ML estimates for materials that may not exist

Task: estimate the ML-DFT-r2SCAN result for Mg2Zr3Zn2In3Cu2Pt12 (Amm2).
Answer: lead of parallel spins over the best other order -1 meV per magnetic atom